Rough figures, taken from calculations and perturbed at random.

For the valence band step from Mo0.25W0.75Se2 to WSSe of Mo0.25W0.75Se2 on WSSe (remark: this method failed a lab check: barrier for holes), approximate r2SCAN+rVV10 with HSE06 band edges yields about -0.22 eV.
This section concerns the junction between AlAsSb (Sb content 68.75%) and InAlAs (In content 75%), pseudomorphic on InP(110), whose valence band step from In0.75Al0.25As to AlAs0.3125Sb0.6875 in approximate HSE06 with spin–orbit coupling is 0.39 eV.
In approximate HSE06, the charge-state transition level (2-/1-) under the CBM associated with the Al_Si–Vac_C complex in 4H-carborundum is -0.2 eV.
Approximate HSE06 migration energy in the (0 0 1) plane for Ar_i migration in tetragonal tin(II) oxide (q = 0) (remark: The lowest form's or the saddle's largest moves, in the smaller cell and then in HSE06, add up to over 0.8 Å, so HSE06's value is less sure): about 0.47 eV.
